Crystal & Method & Remark & Result \\
\hline
amorphous Cu50Si43Al7 oxynitride with 7% N & ML-HSE06 & a learned potential made the glass & predicted gap with tail states 3.92 eV \\
amorphous Se54Zn46 oxide & ML-HSE06 & a learned potential made the glass & predicted gap with tail states 4.25 eV \\
amorphous Ge0.55Al0.45O1.021N0.503 & ML-HSE06 & a learned potential made the glass & predicted gap with tail states 3.71 eV \\
amorphous Al72Si22Y6 oxide & ML-HSE06 & a learned potential made the glass & predicted gap with tail states 5.46 eV \\
amorphous Al54Si26Sr20 oxide & ML-HSE06 & a learned potential made the glass & predicted gap with tail states 5.30 eV \\
amorphous 37.7SiO2–34.6MgO–23TiO2–4.7Al2O3 (mol%) & ML-r²SCAN & a learned potential made the glass & predicted gap with tail states 3.24 eV \\
amorphous Si53Ta47 oxynitride with 35% N & ML-r²SCAN & a learned potential made the glass & predicted gap with tail states 2.42 eV \\
amorphous Si29Sb31Ge17Te12S11 & ML-r²SCAN+D3 & a learned potential made the glass & predicted gap without tail states 1.17 eV \\
amorphous Si0.67Y0.33O1.015N0.547 & ML-r²SCAN & a learned potential made the glass & predicted gap with tail states 3.59 eV \\
amorphous Al39Si34Mg20La7 oxide & ML-r²SCAN & a learned potential made the glass & predicted gap with tail states 4.22 eV \\
amorphous Si17Ga7S76 & ML-r²SCAN+D3 & a learned potential made the glass & predicted gap without tail states 2.35 eV \\
amorphous Sb24Se55S21 & ML-HSE06 & a learned potential made the glass & predicted gap without tail states 1.55 eV \\
amorphous Ge47Mg40La13 oxynitride with 33% N & ML-HSE06 & a learned potential made the glass & predicted gap with tail states 3.69 eV \\
amorphous As56Al28Sc16 oxynitride with 24% N & ML-HSE06 & a learned potential made the glass & predicted gap with tail states 3.78 eV \\
amorphous silicon magnesium oxynitride (Mg/(Si+Mg) = 0.22, N/(N+O) = 0.3) & ML-r²SCAN & a learned potential made the glass & predicted gap with tail states 3.54 eV \\
amorphous Ga30Ge13S57 & ML-HSE06 & a learned potential made the glass & predicted gap without tail states 2.86 eV \\
amorphous Ge32As6Se54S8 & ML-HSE06 & a learned potential made the glass & predicted gap without tail states 2.18 eV \\
amorphous Si54Al46 oxynitride with 8% N & ML-r²SCAN & a learned potential made the glass & predicted gap with tail states 3.95 eV \\
amorphous Si71Al22Sc7 oxynitride with 10% N & ML-HSE06 & a learned potential made the glass & predicted gap with tail states 4.91 eV \\
amorphous Se41Ge6As4Te49 & ML-r²SCAN+D3 & a learned potential made the glass & predicted gap without tail states 1.09 eV \\
amorphous Sb16As8Se76 & ML-HSE06 & a learned potential made the glass & predicted gap without tail states 1.66 eV \\
amorphous Si55La29Sr16 oxide & ML-HSE06 & a learned potential made the glass & predicted gap with tail states 5.67 eV \\
amorphous P0.58La0.42O1.411N0.446 & ML-HSE06 & a learned potential made the glass & predicted gap with tail states 4.63 eV \\
amorphous Se40S60 & ML-HSE06 & a learned potential made the glass & predicted gap without tail states 2.80 eV \\
amorphous Al87As13 oxide & ML-r²SCAN & a learned potential made the glass & predicted gap with tail states 3.83 eV \\
amorphous S88Sr12 oxide & ML-r²SCAN & a learned potential made the glass & predicted gap with tail states 4.09 eV \\
amorphous As38Ga22Te31Se9 & ML-HSE06 & a learned potential made the glass & predicted gap without tail states 1.63 eV \\
amorphous Si92La8 oxynitride with 27% N & ML-r²SCAN & a learned potential made the glass & predicted gap with tail states 3.44 eV \\
amorphous Si55Ta23Sc14Al8 oxide & ML-HSE06 & a learned potential made the glass & predicted gap with tail states 5.19 eV \\
amorphous Si81La19 oxynitride with 19% N & ML-HSE06 & a learned potential made the glass & predicted gap with tail states 4.71 eV \\
amorphous 34.7Al2O3–28.8Y2O3–30.5GeO2–5.9La2O3 (mol%) & ML-HSE06 & a learned potential made the glass & predicted gap with tail states 5.16 eV \\
amorphous Ge33Sb14Se42S11 & ML-HSE06 & a learned potential made the glass & predicted gap without tail states 1.87 eV \\